Machine-learning estimates, not calculations

| crystal | case | functional | remark | result |
|---|---|---|---|---|
| SiGe, ordered as zinc blende (the real alloy is random) | S on Si's site next to interstitial F | ML-estimated HSE06 | shallow levels aren't counted | +1/0 level, VBM-referenced 0.82 eV |
| polar orthorhombic HfO2 | Ti on Hf's site next to interstitial Co | estimated HSE06 | - | fixed-charge binding energy for Ti_Hf(0) + Co_i(+3) → Ti_Hf–Co_i(+3) 0.58 eV |